Estimates, from a fitted model

# ML-estimated coefficient of thermal conductivity [W/(m K)]; ML-estimated hardness H [GPa]; ML-estimated formation energy [eV/atom]; ML-estimated Debye θ [K]; ML-estimated volume per atom [Å³/atom]
Fe₂SbSe₂I₃O₁₀ is 1.85 2.96 -1.12 231 18.23
Ca₃CdTb₄Si₂O₁₄ is 1.56 8.1 -3.43 440 13.19
CaSc₂O₂ (No. 164) is 15.2 5.9 -2.68 512 15.84
As₂PtS₇ is 6.0 1.46 -0.21 230 21.6
N₂Al₂Sb₃ is 8.3 4.30 -0.29 264 19.78
Tl₉InTe₆ is 0.384 1.04 -0.31 112 32.3
SrO₀.₉₈S₀.₀₂ is 7.9 4.26 -3.07 427 17.16
NdSbPd is 1.62 3.59 -1.19 235 23.5